Estimated by a model fitted to DFT

Within ML-estimated r²SCAN+rVV10, NiAs-type RhTe(10-10) on bcc Na(111) is found to have a work of separation per unit area of 1.3 J/m2.
Within ML-estimated r²SCAN+rVV10, hexagonal La(0001) on tetragonal Cu2HgGeS4(110) (remark: this method failed a lab check: work of separation) is found to have a work of separation per unit area of 2.6 J/m2.
Within ML-estimated r²SCAN+rVV10, P-3m1 Ti2O(01-11) on P4/nmm PrSF(001) (remark: this method failed a lab check: work of separation) is found to have a work of separation per unit area of 1.7 J/m2.
Within ML-estimated r²SCAN+rVV10, hexagonal GaN(10-10) on orthorhombic AlInN2(110) [wurtzite (10-10)] is found to have a work of separation per unit area of 3.7 J/m2.
cubic ThN(100) on tetragonal Y2BiO2(001) was studied in ML-estimated r²SCAN+rVV10, where its work of separation per unit area equals 1.8 J/m2.
cubic Cu3Au(100) on cubic ZrN(100) was studied in ML-estimated r²SCAN+rVV10, where its work of separation per unit area equals 2.4 J/m2.
cubic CaO(100) on cubic CaSe(100) was studied in ML-estimated r²SCAN+rVV10, where its work of separation per unit area equals 0.5 J/m2.
Within ML-estimated r²SCAN+rVV10, fcc Ag(111) on cubic InSb(110) (remark: this method failed a lab check: work of separation) is found to have a work of separation per unit area of 1.1 J/m2.
cubic LaSn3(111) on hexagonal Mg(0001) was studied in ML-estimated r²SCAN+rVV10, where its work of separation per unit area equals 1.3 J/m2.
Within ML-estimated r²SCAN+rVV10, ferroelectric orthorhombic ZrO2(100) on rhombohedral B(01-12) is found to have a work of separation per unit area of 2.9 J/m2.
P213 FeSi(110) on Fm-3m CaTe(100) was studied in ML-estimated r²SCAN+rVV10, where its work of separation per unit area equals 0.8 J/m2.
MAX-phase V2GaC(0001) on monoclinic YNbO4(010) was studied in ML-estimated r²SCAN+rVV10 (remark: this method failed a lab check: work of separation), where its work of separation per unit area equals 2 J/m2.
Within ML-estimated r²SCAN+rVV10, Pnma ThS2(100) on F-43m ZnTe(100) is found to have a work of separation per unit area of 0.5 J/m2.
fcc Ag(100) on orthorhombic AgCu2PS4(110) was studied in ML-estimated r²SCAN+rVV10 (remark: this method failed a lab check: work of separation), where its work of separation per unit area equals 0.7 J/m2.
Within ML-estimated r²SCAN+rVV10, tetragonal FeNi(001) on tetragonal RuIn3(001) (remark: this method failed a lab check: work of separation) is found to have a work of separation per unit area of 2.4 J/m2.
Within ML-estimated r²SCAN+rVV10, Pnma Nb2C(011) on Pm-3m ThTe(110) is found to have a work of separation per unit area of 2.1 J/m2.